compound & theory & Schottky barrier to the conduction band [eV] \\
\hline
iridium (111)–zinc aluminate (001) interface & ML-r2SCAN+rVV10 with HSE06 band edges & 3.15 \\
Pb(111) on Ti-ended CaTiO3(010) (orthorhombic perovskite structure) & ML-r2SCAN+rVV10 with HSE06 band edges & 0.39 \\
gallium (010)–YLF (101) interface & ML-r2SCAN+rVV10 with HSE06 band edges & 4.11 \\
rhodium (001)–barium oxide (001) interface & ML-r2SCAN+rVV10 with HSE06 band edges & 1.45 \\
tin (100)–lanthanum oxyorthosilicate (−101) interface & ML-r2SCAN+rVV10 with HSE06 band edges & 2.78 \\
rhenium (0001)–layered boron nitride-type boron nitride (0001) interface & ML-r2SCAN+rVV10 with HSE06 band edges & 2.82 \\
gold (001)–calcium tungstate (112) interface & ML-r2SCAN+rVV10 with HSE06 band edges & 1.97 \\
Pt3Sn(111) on ScPO4(100) (zircon structure) & ML-r2SCAN+rVV10 with HSE06 band edges & 2.57 \\
palladium (001)–Zr-terminated calcium zirconate (010) interface & ML-r2SCAN+rVV10 with HSE06 band edges & 2.92 \\
TiN(001) on TeO2(100) (paratellurite structure) & ML-r2SCAN+rVV10 with HSE06 band edges & 1.54 \\
indium (101)–β-gallia-type gallium oxide (010) interface & ML-r2SCAN+rVV10 with HSE06 band edges & 0.99 \\
Sb(0001) on Sr-ended SrSnO3(010) (orthorhombic perovskite structure) & ML-r2SCAN+rVV10 with HSE06 band edges & 1.47 \\